Estimated by a model fitted to DFT

{"compound": "α-quartz SiO2", "system": "P on O's site next to a vacancy of O", "method": "ML-predicted HSE06", "binding energy of the +3 complex [eV]": -0.84}
{"compound": "4H-SiC", "space_group": "P63mc", "system": "nearest-neighbor pair of Cl at a Si site and C at a Si site", "method": "ML-HSE06", "neutral complex dissociation energy [eV]": 0.83}
{"compound": "bixbyite In2O3", "system": "Ca_In-F_O complex", "method": "ML-HSE06", "pair binding energy for a Fermi level at mid-gap [eV]": 0.73}
{"compound": "CaF2", "space_group": "Fm-3m", "system": "B on Ca's site next to interstitial Co", "method": "ML-HSE06", "neutral binding energy [eV]": 2.4}
{"compound": "hexagonal GaN", "system": "substitutional carbon on the nitrogen sublattice paired with a nitrogen interstitial", "method": "ML-HSE06", "binding energy at E_F = the valence band's top [eV]": 3.4}
{"compound": "wurtzite AlN", "system": "nearest-neighbour configuration of As substituting for N and N at an interstitial site", "method": "ML-HSE06", "binding energy at E_F = mid-gap [eV]": 0.53}
{"compound": "cuprite Cu2O", "system": "F substituting for O next to Ta substituting for Cu", "method": "ML-HSE06", "neutral-state association energy [eV]": 1.59}
{"compound": "β-Ga2O3", "system": "first-neighbour pair formed by interstitial O and Sc on the Ga sublattice", "method": "ML-predicted HSE06", "complex binding energy for total charge +2 [eV]": 0.61}
{"compound": "monoclinic HfO2", "system": "Ba_Hf substitution next to a K atom at an interstitial site", "method": "ML-estimated HSE06", "complex binding energy with E_F at mid-gap [eV]": 0.78}
{"compound": "2H-MoS2", "space_group": "P63/mmc", "system": "Se in place of one S atom beside Ge at a Mo site", "method": "ML-HSE06", "pair binding energy for a Fermi level at the valence band's top [eV]": -0.05}
{"compound": "2H-WSe2", "system": "nearest-neighbor pair of an extra, interstitial Na atom and a Fe interstitial", "method": "ML-estimated HSE06", "complex binding energy for total charge +1 [eV]": 0.06}
{"compound": "HfZrO4", "space_group": "Pc", "system": "nearest-neighbor pair of a zinc atom occupying a zirconium site and silicon on the hafnium site, an ordered alloy", "method": "ML-estimated HSE06", "binding energy of the pair in charge state +2 [eV]": 0.78}
{"compound": "ZB GaAs", "system": "Ge_Ga-I_As pair", "method": "ML-estimated HSE06", "complex binding energy for total charge +3 [eV]": -0.89}
{"compound": "diamond cubic Si", "system": "nearest-neighbour pair of interstitial Li and Li at an interstitial site", "method": "ML-predicted HSE06", "binding energy, neutral complex from neutral partners [eV]": -0.03}
{"compound": "BN", "space_group": "F-43m", "system": "nearest-neighbour pair of one In atom in place of a host B atom and an extra H atom between lattice sites", "method": "estimated HSE06", "association energy for In_B(0) + H_i(+1) → In_B–H_i(+1) [eV]": 0.71}
{"compound": "diamond-cubic Ge", "system": "Te_Ge-K_i complex", "method": "ML-HSE06", "defect-pair binding energy for Te_Ge(+2) + K_i(+1) → Te_Ge–K_i(+3) [eV]": -0.5}
{"compound": "monoclinic ZrO2", "system": "interstitial H next to interstitial Na", "method": "estimated HSE06", "energy lowering upon pairing, H_i(-1) + Na_i(+1) → H_i–Na_i(0) [eV]": 0.5}
{"compound": "InGaZnO4", "space_group": "P2/m", "system": "vacancy left by a missing Zn atom and Ti occupying one Zn site side by side, an ordered alloy", "method": "estimated HSE06", "fixed-charge binding energy (q = +1) [eV]": 1.27}
{"compound": "θ-Al2O3", "system": "S_O-S_O complex", "method": "surrogate HSE06", "association energy for S_O(0) + S_O(0) → S_O–S_O(0) [eV]": 0.12}
{"compound": "In0.5Ga0.5As, with In and Ga in alternate (001) planes (the real alloy is mostly random)", "system": "Be_In-Sn_In complex", "method": "estimated HSE06", "complex binding energy, Be_In(-1) + Sn_In(+1) → Be_In–Sn_In(0) [eV]": 0.24}
{"compound": "rhombohedral LaAlO3", "system": "single Sb atom replacing Al and In at a site normally held by La side by side", "method": "ML-predicted HSE06", "neutral-state association energy [eV]": 0.31}
{"compound": "α-quartz GeO2", "space_group": "P3121", "system": "Fe at an interstitial site with one Zr atom in place of a host Ge atom as its nearest neighbour", "method": "ML-estimated HSE06", "binding energy associated with Zr_Ge(0) + Fe_i(+1) → Zr_Ge–Fe_i(+1) [eV]": 0.21}
{"compound": "cubic diamond (C)", "system": "N-on-C substitution with interstitial F as its nearest neighbour", "method": "estimated HSE06", "binding energy (positive if they attract) (N_C(0) + F_i(-1) → N_C–F_i(-1)) [eV]": 1.06}
{"compound": "β-Si3N4", "system": "C substituting for Si adjacent to C occupying one Si site", "method": "ML-predicted HSE06", "reaction energy gain for C_Si(-2) + C_Si(0) → C_Si–C_Si(-2) [eV]": 1.55}
{"compound": "rutile (TiO2)", "system": "Mg at a Ti site next to a Co interstitial", "method": "ML-HSE06", "binding energy of the complex formed via Mg_Ti(-2) + Co_i(+2) → Mg_Ti–Co_i(0) [eV]": 0.48}
{"compound": "zinc-blende InP", "system": "1NN complex of Sr occupying one In site with a single Cl interstitial", "method": "ML-predicted HSE06", "binding energy (positive if they attract) (Sr_In(-1) + Cl_i(+1) → Sr_In–Cl_i(0)) [eV]": 0.77}
{"compound": "zinc-blende AlAs", "space_group": "F-43m", "system": "silicon in place of one arsenic atom beside hafnium replacing an aluminum atom", "method": "ML-predicted HSE06", "neutral-state association energy [eV]": 2.52}
{"compound": "wurtzite ZnO", "system": "nearest-neighbor pair of Ti replacing a Zn atom and a Na_Zn substitution", "method": "ML-estimated HSE06", "complex binding energy for total charge +1 [eV]": 1.13}
{"compound": "rutile SnO2", "system": "complex of hafnium substituting for tin and silicon substituting for oxygen", "method": "ML-estimated HSE06", "energy lowering upon pairing, Hf_Sn(0) + Si_O(-1) → Hf_Sn–Si_O(-1) [eV]": -0.18}